Surrogate-model predictions for possibly hypothetical materials (not first-principles results).

Ag3Fe3Rh4 (No. 6); ML-r2SCAN; plasma energy 4.2 eV
GdGe2Ru2 (No. 139); ML-r2SCAN; plasma energy 4.3 eV
Ag4Au3Sn2 (C2/m); ML-r2SCAN; plasma energy 6.4 eV
Al2GaIr4Zn2 (No. 139); ML-r2SCAN; plasma energy 5.2 eV
AgPd3S8Ti3 (No. 182); ML-r2SCAN; plasma energy 2.0 eV
HfFeRuZn (Pmmm); ML-r2SCAN; plasma energy 3.8 eV
Al6GaMg (No. 38); ML-r2SCAN; plasma energy 9.8 eV
Pd2RhSc8 (No. 12); ML-r2SCAN; plasma energy 1.8 eV
BaInIr3 (No. 63); ML-r2SCAN; plasma energy 2.6 eV
La8Ga2Ni6B3 (Pmm2); ML-r2SCAN; plasma energy 2.2 eV
Co6HfPt6 (No. 71); ML-r2SCAN; plasma energy 3.9 eV
CaCrN2 (No. 122); ML-r2SCAN; plasma energy 1.0 eV
Co6Fe5Ge (No. 71); ML-r2SCAN; plasma energy 5.5 eV
Ti4WC5 (C2/m); ML-r2SCAN; plasma energy 4.6 eV
CuMn9W2 (No. 123); ML-r2SCAN; plasma energy 2.7 eV
AlNi5S2 (No. 139); ML-r²SCAN+rVV10; plasma energy 2.7 eV
Hf4ZrFe5 (P4/mmm); ML-r2SCAN; plasma energy 3.4 eV
LaP2Pd3 (No. 12); ML-r2SCAN; plasma energy 2.4 eV
Cu5Fe6Ni (No. 71); ML-r2SCAN; plasma energy 6.2 eV
Ag10Al10Co6MgY16 (No. 47); ML-r2SCAN; plasma energy 2.0 eV
Ca2Au3Zn4Sn (P-4m2); ML-r2SCAN; plasma energy 5.1 eV
AgAlAuZn (No. 216); ML-r2SCAN; plasma energy 8.2 eV
Sb2Sr (No. 35); ML-r²SCAN+rVV10; plasma energy 2.1 eV
Nb2PdNi3 (P63/mmc); ML-r2SCAN; plasma energy 3.2 eV